{"compound": "amorphous Ta75Pb25 oxide", "method": "ML-r²SCAN with HSE06's shift", "remark": "a learned potential made the glass; this method failed a lab check", "predicted Tauc gap [eV]": 4.3}
{"compound": "amorphous Sn73Si24Pt3 oxynitride with 50% N", "method": "ML-r²SCAN with HSE06's shift", "remark": "a learned potential made the glass; this method failed a lab check", "predicted Tauc gap [eV]": 2.3}
{"compound": "glassy Te39Ge30Sn20Se11", "method": "ML-r²SCAN with HSE06's shift", "remark": "a learned potential made the glass; this method failed a lab check", "predicted Tauc gap [eV]": 0.4}
{"compound": "glassy Al2O3-HfO2 (43.8 mol% HfO2, balance Al2O3)", "method": "ML-r²SCAN with HSE06's shift", "remark": "a learned potential made the glass; this method failed a lab check", "predicted Tauc gap [eV]": 5.9}
{"compound": "amorphous B52Si34Al14 oxide", "method": "ML-r²SCAN with HSE06's shift", "remark": "a learned potential made the glass; this method failed a lab check", "predicted Tauc gap [eV]": 7.6}
{"compound": "amorphous P68In32 oxide", "method": "ML-r²SCAN with HSE06's shift", "remark": "a learned potential made the glass; this method failed a lab check", "predicted Tauc gap [eV]": 5.1}
{"compound": "glassy La2O3-SiO2-MgO (33.3 mol% La2O3 and 12 mol% MgO, balance SiO2)", "method": "ML-r²SCAN with HSE06's shift", "remark": "a learned potential made the glass; this method failed a lab check", "predicted Tauc gap [eV]": 6.1}
{"compound": "amorphous Hf80Ta12La8 oxide", "method": "ML-r²SCAN with HSE06's shift", "remark": "a learned potential made the glass; this method failed a lab check", "predicted Tauc gap [eV]": 5.1}
{"compound": "amorphous Si30Ge32Se38", "method": "ML-r²SCAN with HSE06's shift", "remark": "a learned potential made the glass; this method failed a lab check", "predicted Tauc gap [eV]": 1.1}
{"compound": "amorphous Hf83Zr17 oxynitride with 30% N", "method": "ML-r²SCAN with HSE06's shift", "remark": "a learned potential made the glass; this method failed a lab check", "predicted Tauc gap [eV]": 3.6}
{"compound": "amorphous Si14As4P67S15", "method": "ML-r²SCAN with HSE06's shift", "remark": "a learned potential made the glass; this method failed a lab check", "predicted Tauc gap [eV]": 1.7}
{"compound": "amorphous Sb31Se53S16", "method": "ML-r²SCAN with HSE06's shift", "remark": "a learned potential made the glass; this method failed a lab check", "predicted Tauc gap [eV]": 1.3}
{"compound": "glassy SnO2-ZnO-Al2O3 (22.6 mol% ZnO and 7.5 mol% Al2O3, balance SnO2)", "method": "ML-r²SCAN with HSE06's shift", "remark": "a learned potential made the glass; this method failed a lab check", "predicted Tauc gap [eV]": 2.4}
{"compound": "glassy Bi2O3-TiO2-La2O3 (28.7 mol% Bi2O3 and 18.4 mol% La2O3, balance TiO2)", "method": "ML-r²SCAN with HSE06's shift", "remark": "a learned potential made the glass; this method failed a lab check", "predicted Tauc gap [eV]": 3.7}
{"compound": "glassy Si0.74Al0.12B0.09Ba0.05O1.3N0.37", "method": "ML-r²SCAN with HSE06's shift", "remark": "a learned potential made the glass; this method failed a lab check", "predicted Tauc gap [eV]": 5.7}
{"compound": "glassy Hf0.61Zr0.25Si0.14O2", "method": "ML-r²SCAN with HSE06's shift", "remark": "a learned potential made the glass; this method failed a lab check", "predicted Tauc gap [eV]": 5.4}